{"compound": "tetragonal Ba₂CrGeO₈Ti", "space_group": "I4/mmm", "method": "ML-r2SCAN+U", "hole eff. mass [m_e]": 3.03}
{"compound": "monoclinic C₃CsO₃Te₃", "space_group": "C2/c", "method": "ML-r2SCAN+rVV10", "hole eff. mass [m_e]": 0.90}
{"compound": "tetragonal Na₂Rb₂SSe", "space_group": "P4mm", "method": "ML-r2SCAN+rVV10", "hole eff. mass [m_e]": 2.03}
{"compound": "orthorhombic N₆Ti₂Zn₃Zr", "space_group": "Pna2₁", "method": "ML-r2SCAN meta-GGA", "hole eff. mass [m_e]": 1.95}
{"compound": "trigonal AgRh₃Se₇Si", "space_group": "P3", "method": "ML-r2SCAN+rVV10", "hole eff. mass [m_e]": 1.52}
{"compound": "triclinic ZnC₄IrH₃I", "space_group": "P1̄", "method": "ML-r2SCAN+rVV10", "hole eff. mass [m_e]": 1.34}
{"compound": "monoclinic CsNaO₁₂Si₄V₂", "space_group": "C2/m", "method": "ML-r2SCAN+U", "hole eff. mass [m_e]": 18.1}
{"compound": "orthorhombic AgGaLa₂Te₅", "space_group": "Cmc2₁", "method": "ML-r2SCAN+rVV10", "hole eff. mass [m_e]": 0.67}
{"compound": "Ba2Li2GeIr4S11", "space_group": "P21/c", "method": "ML-r2SCAN meta-GGA", "hole eff. mass [m_e]": 1.80}
{"compound": "hexagonal N₂O₅Sn₃Ti", "space_group": "P6₃", "method": "ML-r2SCAN meta-GGA", "hole eff. mass [m_e]": 3.5}
{"compound": "Cs2YP2S7", "space_group": "C2", "method": "ML-r2SCAN+rVV10", "hole eff. mass [m_e]": 2.44}
{"compound": "Sr2O(O3)", "space_group": "Cmcm", "method": "ML-r2SCAN meta-GGA", "hole eff. mass [m_e]": 1.98}
{"compound": "monoclinic CaO₄PRb", "space_group": "P2₁", "method": "ML-r2SCAN meta-GGA", "hole eff. mass [m_e]": 11.3}
{"compound": "orthorhombic BiLiS₄Zr", "space_group": "Imma", "method": "ML-r2SCAN meta-GGA", "hole eff. mass [m_e]": 0.62}
{"compound": "monoclinic C₂H₅N₉O", "space_group": "P2₁/c", "method": "ML-r2SCAN+rVV10", "hole eff. mass [m_e]": 9.6}
{"compound": "monoclinic Br₂Cd₃Se₂", "space_group": "C2/m", "method": "ML-r2SCAN+rVV10", "hole eff. mass [m_e]": 0.81}
{"compound": "triclinic C₁₇H₂₀O₃", "space_group": "P1̄", "method": "ML-r2SCAN meta-GGA", "hole eff. mass [m_e]": 11.6}
{"compound": "Ce2In4SiS10", "space_group": "Cc", "method": "ML-r2SCAN+rVV10", "hole eff. mass [m_e]": 18.9}
{"compound": "monoclinic BaS₈Si₂Y₂", "space_group": "Cc", "method": "ML-r2SCAN meta-GGA", "hole eff. mass [m_e]": 5.8}
{"compound": "orthorhombic Cl₄Cs₃NO₃Zn", "space_group": "Pnma", "method": "ML-r2SCAN meta-GGA", "hole eff. mass [m_e]": 10.6}
{"compound": "monoclinic C₁₂H₁₂INO₅", "space_group": "P2₁", "method": "ML-r2SCAN+rVV10", "hole eff. mass [m_e]": 8.9}
{"compound": "triclinic C₁₇H₁₆N₂O", "space_group": "P1", "method": "ML-r2SCAN+rVV10", "hole eff. mass [m_e]": 9.6}
{"compound": "monoclinic Li₄P₂Zn", "space_group": "Cc", "method": "ML-r2SCAN+rVV10", "hole eff. mass [m_e]": 0.58}
{"compound": "K3CeP2S8", "space_group": "P21/c", "method": "ML-r2SCAN+rVV10", "hole eff. mass [m_e]": 29.3}